Calculated results with some random noise added

Within approximate HSE06, S on O's site next to Sr on Hf's site in monoclinic HfO2 (P21/c) is found to have an E_b ((S_O–Sr_Hf)^{0} formed from S_O^{+2} + Sr_Hf^{-2}, positive = bound) of 1.9 eV.